Approximate values from a learned model for real and hypothetical materials (not simulated directly).

With ML-r²SCAN+rVV10, we obtain for Fe2P-type barium diiodide (T/K = 300) a lattice thermal conductivity κl in the absence of isotopic disorder of 0.44 W/m·K.
With ML-r²SCAN, we obtain for La2O2Se (space group P-3m1) a Tr(κL)/3 of the isotopically pure material at room temperature (BTE, r2SCAN functional) of 10.4 W/m·K.
Calculations on GdScO₄ (space group #143) (T/K = 300) with ML-r²SCAN yield a lattice thermal conductivity κl in the absence of isotopic disorder of 5.9 W/m·K.
Calculations on Li₄Mg₅Ag₆Ge₅Te₂₀ (space group #62) (T/K = 300) with ML-r²SCAN yield a lattice thermal conductivity κl in the absence of isotopic disorder of 0.50 W/m·K.
With ML-r²SCAN+rVV10, we obtain for SbAgS2 (space group P21/c) (at 300 K) a lattice thermal conductivity κl in the absence of isotopic disorder of 0.74 W/m·K.
Calculations on BaCaAs₂P₂C₄O₄ (space group #15) (T/K = 300) with ML-r²SCAN yield a lattice thermal conductivity κl in the absence of isotopic disorder of 2.04 W/m·K.
With ML-r²SCAN+rVV10, we obtain for CuLa₃Te₂S₂ (space group #115) a Tr(κL)/3 of the isotopically pure material at room temperature (BTE, r2SCAN functional) of 3.3 W/m·K.
With ML-r²SCAN, we obtain for Bi₂TeSCl₂ (space group #156) a Tr(κL)/3 of the isotopically pure material at room temperature (BTE, r2SCAN functional) of 1.70 W/m·K.
With ML-r²SCAN+rVV10, we obtain for ZnInHfN₃ (space group #36) (temperature: 300) a Tr(κL)/3 of the isotopically pure material at room temperature (BTE, r2SCAN functional) of 20.9 W/m·K.
Calculations on Tl₂SnTe₅ (space group #140) with ML-r²SCAN+rVV10 yield a Tr(κL)/3 of the isotopically pure material at room temperature (BTE, r2SCAN functional) of 0.37 W/m·K.
With ML-r²SCAN, we obtain for Si₂Ti₃PdO₁₂ (space group #35) a Tr(κL)/3 of the isotopically pure material at room temperature (BTE, r2SCAN functional) of 9.1 W/m·K.
With ML-r²SCAN+rVV10, we obtain for Ag2InAlTe4 (space group Pc) a Tr(κL)/3 of the isotopically pure material at room temperature (BTE, r2SCAN functional) of 1.08 W/m·K.
With ML-r²SCAN+rVV10, we obtain for GaInS₃ (space group #8) (temperature: 300) a Tr(κL)/3 of the isotopically pure material at room temperature (BTE, r2SCAN functional) of 5.2 W/m·K.
Calculations on Al₂ZnSiAs₂P₂ (space group #6) (T/K = 300) with ML-r²SCAN yield a lattice thermal conductivity κl in the absence of isotopic disorder of 26.4 W/m·K.
Calculations on Fr8Na3MnAs4O16 (space group P21/m) with ML-r²SCAN+rVV10 yield a Tr(κL)/3 of the isotopically pure material at room temperature (BTE, r2SCAN functional) of 0.58 W/m·K.
With ML-r²SCAN, we obtain for Ti₇ZrO₁₆ (space group #1) (T/K = 300) a lattice thermal conductivity κl in the absence of isotopic disorder of 3.3 W/m·K.
Calculations on KSc3O5 (space group P21/m) with ML-r²SCAN yield a Tr(κL)/3 of the isotopically pure material at room temperature (BTE, r2SCAN functional) of 4.5 W/m·K.
Calculations on Ga8SiO14 (space group Pmc21) with ML-r²SCAN yield a Tr(κL)/3 of the isotopically pure material at room temperature (BTE, r2SCAN functional) of 6.2 W/m·K.
With ML-r²SCAN+U, we obtain for CuVO₄ (space group #74) (T/K = 300) a lattice thermal conductivity κl in the absence of isotopic disorder of 7.9 W/m·K.
Calculations on CaPrBiO4 (space group P4mm) with ML-r²SCAN+rVV10 yield a Tr(κL)/3 of the isotopically pure material at room temperature (BTE, r2SCAN functional) of 5.5 W/m·K.
With ML-r²SCAN+rVV10, we obtain for Ca2Mg10Bi7As (space group I-42d) a Tr(κL)/3 of the isotopically pure material at room temperature (BTE, r2SCAN functional) of 1.00 W/m·K.
With ML-r²SCAN+rVV10, we obtain for C₁₂H₁₀O₂ (space group #2) (T/K = 300) a lattice thermal conductivity κl in the absence of isotopic disorder of 2.35 W/m·K.
Calculations on NaY₃GeS₃ (space group #214) (T/K = 300) with ML-r²SCAN yield a lattice thermal conductivity κl in the absence of isotopic disorder of 5.4 W/m·K.
Calculations on Zn2SnGeP4 (space group I-4) (temperature: 300) with ML-r²SCAN yield a Tr(κL)/3 of the isotopically pure material at room temperature (BTE, r2SCAN functional) of 38 W/m·K.
With ML-r²SCAN, we obtain for AgSbO3 (space group C2/m) (at 300 K) a lattice thermal conductivity κl in the absence of isotopic disorder of 2.52 W/m·K.
Calculations on K₄SeS₃O₁₄ (space group #9) (T/K = 300) with ML-r²SCAN yield a lattice thermal conductivity κl in the absence of isotopic disorder of 0.56 W/m·K.
Calculations on Al₄W₅O₁₇ (space group #2) with ML-r²SCAN yield a Tr(κL)/3 of the isotopically pure material at room temperature (BTE, r2SCAN functional) of 16.5 W/m·K.
Calculations on In2AgVO6 (space group R3) (at 300 K) with ML-r²SCAN+U yield a lattice thermal conductivity κl in the absence of isotopic disorder of 2.28 W/m·K.
With ML-r²SCAN, we obtain for AgCuVO₄ (space group #82) (T/K = 300) a lattice thermal conductivity κl in the absence of isotopic disorder of 1.79 W/m·K.
Calculations on SrHfZnMo2Pt3O16 (space group P-6c2) with ML-r²SCAN yield a Tr(κL)/3 of the isotopically pure material at room temperature (BTE, r2SCAN functional) of 3.7 W/m·K.
With ML-r²SCAN, we obtain for BeSiAs₂ (space group #122) a Tr(κL)/3 of the isotopically pure material at room temperature (BTE, r2SCAN functional) of 130 W/m·K.
Calculations on zinc gallium oxide (space group #111) (T/K = 300) with ML-r²SCAN yield a lattice thermal conductivity κl in the absence of isotopic disorder of 29.2 W/m·K.